Compound & Method & Remark & Energy per unit area required to separate the layers [J m-2] \\
\hline
bilayer Mg2Bi2Se5 & ML-r2SCAN+rVV10 & this method failed a lab check & 0.288 \\
TlTeI bilayer & ML-r2SCAN+rVV10 & this method failed a lab check & 0.256 \\
V$_2$Se bilayer & ML-r2SCAN+rVV10 & this method failed a lab check & 0.489 \\
MnS$_2$ bilayer & ML-r2SCAN+rVV10 & this method failed a lab check & 0.301 \\
MnBi$_2$Se$_4$ bilayer & ML-r2SCAN+rVV10 & this method failed a lab check & 0.296 \\
SiPSe bilayer & ML-r2SCAN+rVV10 & this method failed a lab check & 0.252 \\
TaTcTe$_4$ bilayer & ML-r2SCAN+rVV10 & this method failed a lab check & 0.346 \\
TaS$_2$Se$_2$ bilayer & ML-r2SCAN+rVV10 & this method failed a lab check & 0.286 \\
LuTe$_3$ bilayer & ML-r2SCAN+rVV10 & this method failed a lab check & 0.391 \\
bilayer CuBiP2Se6 (group 148) & ML-r2SCAN+rVV10 & this method failed a lab check & 0.271 \\
Ni$_2$SbTe$_2$ bilayer & ML-r2SCAN+rVV10 & this method failed a lab check & 0.423 \\
AgNH$_3$Br bilayer & ML-r2SCAN+rVV10 & this method failed a lab check & 0.325 \\
NbCoTe$_4$ bilayer & ML-r2SCAN+rVV10 & this method failed a lab check & 0.365 \\
V$_3$RhSe$_8$ bilayer & ML-r2SCAN+rVV10 & this method failed a lab check & 0.374 \\
bilayer Sr2FeO3Br & ML-r2SCAN+rVV10 & this method failed a lab check & 0.324 \\
bilayer ZrSeTe & ML-r2SCAN+rVV10 & this method failed a lab check & 0.300 \\
bilayer MgCl2 & ML-r2SCAN+rVV10 & this method failed a lab check & 0.168 \\
bilayer TaSe2I2 & ML-r2SCAN+rVV10 & this method failed a lab check & 0.233 \\
bilayer Nb3OsSe8 & ML-r2SCAN+rVV10 & this method failed a lab check & 0.358 \\
GeS bilayer & ML-r2SCAN+rVV10 & this method failed a lab check & 0.461 \\
AlGeSe$_3$ bilayer & ML-r2SCAN+rVV10 & this method failed a lab check & 0.249 \\
CaI$_2$ homobilayer (parent space group 166) & ML-r2SCAN+rVV10 & this method failed a lab check & 0.163 \\
Hf$_5$P$_2$I$_4$ bilayer & ML-r2SCAN+rVV10 & this method failed a lab check & 0.322 \\
bilayer TaZrS6 & ML-r2SCAN+rVV10 & this method failed a lab check & 0.329 \\